arsenic dioxide (P2₁/c), temperature: 300 | ML-r²SCAN | average LTC at room temperature excluding isotope scattering, from r2SCAN Boltzmann transport calculations 3.15 W m⁻¹ K⁻¹
digallium trisulfide(100) slab (Cc) | ML-r²SCAN | surface energy σ 0.48 J/m^2
amorphous Ti1O1.45N0.36 on SiGe | ML-r2SCAN with hybrid band edges (remark: a learned potential made the glass; this method failed a lab check) | conduction band discontinuity (barrier for electrons) 0.21 eV
YOF(0001) with a Si₂CN₄(100) overlayer | ML-r2SCAN+rVV10 with HSE06 band edges | band offset VBM(Si₂CN₄) − VBM(YOF) 1.14 eV